Surrogate-model predictions

ML-r²SCAN+rVV10 gives hexagonal Co(0001) grown on In(001) a work of separation of 2.17 J/m².